- amorphous Si98Mg2 oxide: an ML model of a learned potential density (d) 2.18 g/cc
- amorphous La59Sb38Sr3 oxynitride with 34% N: an ML model of a learned potential density (d) 5.58 g/cc
- a-GeSiAsSeS (atomic ratio Ge:Si:As:Se:S = 19:19:13:30:19): an ML model of a learned potential density (d) 3.40 g/cc
- a-La–Si–O–N (29.4 at.% La, 10.9 at.% Si, 47.1 at.% O and 12.5 at.% N): an ML model of a learned potential density (d) 5.51 g/cc
- a-GeAsTeSe (atomic ratio Ge:As:Te:Se = 52:12:13:23): an ML model of a learned potential density (d) 4.90 g/cc
- a-Si–Y–O (31.9 at.% Si, 1.7 at.% Y and 66.4 at.% O): an ML model of a learned potential density (d) 2.30 g/cc
- a-GaSiTeSe (atomic ratio Ga:Si:Te:Se = 38:8:7:47): an ML model of a learned potential density (d) 4.39 g/cc
- a-Si–Al–La–O (27 at.% Si, 5.5 at.% Al, 2.1 at.% La and 65.4 at.% O): an ML model of a learned potential density (d) 2.50 g/cc
- a-Ti–Si–Y–O (15.8 at.% Ti, 12 at.% Si, 6.5 at.% Y and 65.6 at.% O): an ML model of a learned potential density (d) 3.72 g/cc
- a-AsSbSe (atomic ratio As:Sb:Se = 7:13:80): an ML model of a learned potential density (d) 4.55 g/cc
- a-GeSe (atomic ratio Ge:Se = 41:59): an ML model of a learned potential density (d) 4.43 g/cc
- amorphous Sc55Sb37Ti8 oxide: an ML model of a learned potential density (d) 4.24 g/cc